Output of a DFT surrogate for real and hypothetical materials (not calculations):

* BaGe₄O₉ in P321, iron dopant on a germanium site: ML-hybrid DFT (HSE06) (remark: further charges may be stable) (0/−) charge transition level above the VBM 1.8 eV
* LaScO2Se in P4mm: ML-hybrid DFT (HSE06) high-frequency relative permittivity 4.9
* amorphous S75Si25 oxide: ML-r²SCAN+rVV10 (remark: a learned potential made the glass) formation energy -2.0 eV per atom
* Mn2Rh5SiZr2 in I-4m2: ML-DFT (r2SCAN) shear modulus G 74 GPa
* Sr3Mo2O9 in P21/m, N on O's site: ML-r²SCAN with HSE06 band edges (remark: further charges may be stable) (+/0) charge transition level above the VBM 1.8 eV
* Gd3ZnInS7 in P63: ML-hybrid DFT (HSE06) predicted E_g 3.0 eV
* LaRh2 on AlN(0001): ML-r²SCAN with HSE06 band edges (remark: this method failed a lab check) n-type Schottky barrier 3.0 eV
* YbScReGe2 in Pmmn, (001) surface: ML-DFT (r2SCAN) work function Φ 3.0 eV
* La₆Al₄Cu₃Pd in R-3, (01-12)-oriented surface: an ML model of the study of adsorption in HSE06+D4 (starting from r²SCAN+rVV10's structures) CO adsorption energy (HSE06+D4) -2.4 eV
* MgIn₃Co₃B₁₂O₂₄ in I4mm: ML-DFT (r2SCAN) predicted E_g 1.4 eV
* MoNi₃/3C-SiC (110) contact: ML-r²SCAN with HSE06 band edges (remark: this method failed a lab check) n-type Schottky barrier 0.6 eV
* aluminium diboride-type scandium diboride (10−11)–beryllium (0001) interface: ML-r²SCAN+rVV10 (remark: this method failed a lab check) ideal work of separation 2.9 J m-2
* CoAuAl2 in P4/mmm, (113) surface: ML-RPBE RPBE adsorption energy of H -0.1 eV
* Ca₃BiB₂Ir₂Au in P4/mmm, (110)-oriented surface: ML-DFT (r2SCAN) surface energy γ 1.0 J m-2
* Mg2SrCrN4 in I-42m: ML-DFT (r2SCAN) ΔH_f -0.9 eV per atom
* Hf2N2S in Immm, Nb on Hf's site: ML-hybrid DFT (HSE06) (remark: further charges may be stable) (+/0) charge transition level above the VBM 2.1 eV
* Ba3ScBiSO10 in P-1: ML-r²SCAN+U, with HSE06's ε∞ static dielectric constant ε_0 23
* rock salt-type zirconium carbide (110)–palladium (111) interface: ML-r²SCAN+rVV10 (remark: this method failed a lab check) ideal work of separation 4.4 J m-2
* a-SiO₂–P₂O₅–CaO (71.8 mol% SiO₂, 17.6 mol% P₂O₅, 10.6 mol% CaO): ML-r²SCAN+rVV10 (remark: a learned potential made the glass) Young's modulus E 57 GPa
* SrHf₀.₅Ti₀.₅O₃/BaZr₀.₅Ge₀.₅O₃ (substrate: PbSnO₃(001)): an ML model of a dielectric-dependent hybrid + SOC (remark: this method failed a lab check) valence band offset of SrHf₀.₅Ti₀.₅O₃ with respect to BaZr₀.₅Ge₀.₅O₃ 0.1 eV
* ZnP₂ in I4₁/amd, (211)-oriented surface: ML-r²SCAN+rVV10 work function Φ 5.1 eV
* AlAs0.6875P0.3125/Al0.75Ga0.25As0.0625P0.9375 on InP(110): ML-HSE06 + SOC (remark: this method failed a lab check) valence band offset of AlAs₀.₆₈₇₅P₀.₃₁₂₅ with respect to Al₀.₇₅Ga₀.₂₅As₀.₀₆₂₅P₀.₉₃₇₅ 0.0 eV
* Al₀.₁₂₅Ga₀.₈₇₅As₀.₃₇₅Sb₀.₆₂₅/In₀.₁₂₅Ga₀.₈₇₅As₀.₃₁₂₅Sb₀.₆₈₇₅ (substrate: In₀.₈₁Al₀.₁₉As(001)): ML-HSE06 + SOC (remark: this method failed a lab check) conduction band offset of In₀.₁₂₅Ga₀.₈₇₅As₀.₃₁₂₅Sb₀.₆₈₇₅ with respect to Al₀.₁₂₅Ga₀.₈₇₅As₀.₃₇₅Sb₀.₆₂₅ -0.1 eV
* amorphous Al0.9Er0.1O1.29N0.14 on GaN: ML-r²SCAN with hybrid band edges (remark: a learned potential made the glass; this method failed a lab check; 4f levels left out) conduction band offset (Al₀.₉Er₀.₁O₁.₂₉N₀.₁₄ minus GaN) 2.3 eV